Rough figures, taken from calculations and perturbed at random

crystal  space group  case  theory  pairing energy (Sc_Hf[-] + V_O[0] ⇌ (Sc_Hf–V_O)[-], positive means attraction) [eV]
monoclinic HfO2  P21/c  Sc on Hf's site next to a vacancy of O  approximate HSE06  0.46